Surrogate-model predictions for possibly hypothetical materials (not calculations):

Compound	Theory	Remark	n-type barrier height [eV]
PrH₂(111) [Fm3̄m]/BAs(110) [F4̄3m] stack	ML-r²SCAN+rVV10 with HSE06 band edges	this method failed a lab check; 4f levels left out	1.3
Nb₂B₃(010) [Cmcm]/MgV₂O₆(001) [C2/m] stack	ML-r²SCAN+rVV10 with HSE06 band edges	this method failed a lab check	0.5
HoHg(110) [Pm3̄m]/AgAlSe₂(101) [I4̄2d] stack	ML-r²SCAN+rVV10 with HSE06 band edges	this method failed a lab check; 4f levels left out	0.5
Re(101̄0) [P6₃/mmc]/YNbO₄(010) [C2/c] stack	ML-r²SCAN+rVV10 with HSE06 band edges	this method failed a lab check	0.7
Hf₅Ge₃(101̄0) [P6₃/mcm]/AlN(101̄0) [P6₃mc] stack	ML-r²SCAN+rVV10 with HSE06 band edges	this method failed a lab check	2.4
Fe(110) [Im3̄m]/HfGeTe₄(010) [Cmc2₁] stack	ML-r²SCAN+rVV10 with HSE06 band edges	this method failed a lab check	0.4
TiW(100) [Fd3̄m] [bcc (100)]/ZnCr₂O₄(100) [Fd3̄m] stack	ML-r²SCAN+rVV10 with HSE06 band edges	this method failed a lab check	1.9
TiC(100) [Fm3̄m]/NaBr(100) [Fm3̄m] stack	ML-r²SCAN+rVV10 with HSE06 band edges	this method failed a lab check	2.7